Machine-learning estimates, not calculations

Pnma La2TiO5(001) on F-43m BeTe(110) was studied in ML-r2SCAN+rVV10, where its work of separation equals 1.76 J/m².
Within ML-r2SCAN+rVV10, cubic ErMg(111) on a cubic YMg(100) substrate is found to have a work of separation of 2.17 J/m².
hexagonal ytterbium disilicide (10-11) on a monoclinic hafnium oxide (10-1) substrate was studied in ML-r2SCAN+rVV10 (remark: this method failed a lab check: work of separation), where its work of separation equals 1.29 J/m².
Within ML-r2SCAN+rVV10, cubic tantalum nitride (100) on a tetragonal silver gallium selenide (101) substrate (remark: this method failed a lab check: work of separation) is found to have a work of separation of 1.27 J/m².